Machine-learning estimates, not calculations

| crystal | theory | remark | work of separation [J/m²] |
|---|---|---|---|
| Fm-3m Pd(100) grown on Pm-3n V3Sb(110) | ML-r2SCAN+rVV10 | - | 5.35 |
| Fd-3m LuRh2(110) grown on Pa-3 MgTe2(110) | ML-r2SCAN+rVV10 | this method failed a lab check: work of separation | 2.43 |
| Fd-3m LiGa(111) grown on Pm-3m AuZn(100) | ML-r2SCAN+rVV10 | - | 1.8 |
| P6_3/mmc Cr2AlC(10-10) grown on I4/mcm Hf2Ge(101) | ML-r2SCAN+rVV10 | - | 2.57 |